# Machine-learning estimates (not calculations)

| formula | space group | method | luminous transmittance of a 10 nm thick film [%] |
|---|---|---|---|
| CaMg4Al5 | P4/mmm | ML-r2SCAN meta-GGA | 16.5 |
| cubic Fe4MgSb | F-43m | ML-r2SCAN meta-GGA | 22.5 |
| orthorhombic CoLaZn2 | Pmmn | ML-r2SCAN meta-GGA | 23.1 |
| cubic CrMn2Ti | Fm-3m | ML-r2SCAN meta-GGA | 30.5 |
| rhombohedral Cu4Ge8In12Mn3Se32 | R3m | ML-r2SCAN+rVV10 | 44.8 |
| tetragonal AlFe2GaY | I4mm | ML-r2SCAN meta-GGA | 29.3 |
| tetragonal Bi7La28Pd2Se24 | P4mm | ML-r2SCAN meta-GGA | 59.2 |
| tetragonal CuO3Zn2 | P4/mmm | ML-r2SCAN meta-GGA | 81.9 |
| tetragonal Al4CuLi5 | P4/mmm | ML-r2SCAN meta-GGA | 19.9 |
| monoclinic Ga3NiPd3 | C2/m | ML-r2SCAN meta-GGA | 31.4 |
| tetragonal Cr2Fe6GaTa3 | P422 | ML-r2SCAN meta-GGA | 17.4 |
| monoclinic B2Pt8V | C2/m | ML-r2SCAN meta-GGA | 17.8 |
| hexagonal Ag3Co3Se8 | P-6m2 | ML-r2SCAN meta-GGA | 32.0 |
| orthorhombic Cr2FeRh | Immm | ML-r2SCAN meta-GGA | 15.0 |
| Ag2MgAlTe4 | I-4 | ML-r2SCAN+rVV10 | 85.1 |
| Ti4Al3Si5 | Amm2 | ML-r2SCAN meta-GGA | 20.5 |
| orthorhombic Ge2La3Zn3 | Cmcm | ML-r2SCAN meta-GGA | 27.0 |
| Zr2Ag2Ge3 | Cmcm | ML-r2SCAN meta-GGA | 20.3 |
| Y3AgGa2 | P4/mmm | ML-r2SCAN meta-GGA | 21.6 |
| ZrPdCo2 | Cmcm | ML-r2SCAN meta-GGA | 13.9 |
| monoclinic Cl2Ge3Sc3 | C2/m | ML-r2SCAN+rVV10 | 30.3 |
| SnYPtAu | Amm2 | ML-r2SCAN meta-GGA | 25.4 |
| Y5P4S | Immm | ML-r2SCAN meta-GGA | 47.3 |
| monoclinic Pd2Sc5Te | P2/c | ML-r2SCAN meta-GGA | 39.5 |
| Ca3MgOs8 | P3m1 | ML-r2SCAN meta-GGA | 16.7 |
| tetragonal Bi3In12Mg | P4/mmm | ML-r2SCAN meta-GGA | 13.8 |
| ZrHf2Nb | P4/mmm | ML-r2SCAN meta-GGA | 35.5 |
| tetragonal Ca2FeSn8 | P4/mmm | ML-r2SCAN meta-GGA | 16.0 |
| monoclinic AgSiTa3 | P21/m | ML-r2SCAN meta-GGA | 21.0 |
| orthorhombic MnRhRuV | Pmmm | ML-r2SCAN meta-GGA | 9.9 |
| tetragonal CaCuGa2Ni | I-4m2 | ML-r2SCAN meta-GGA | 34.2 |
| monoclinic Ac6PtTe5 | C2/m | ML-r2SCAN meta-GGA | 73.0 |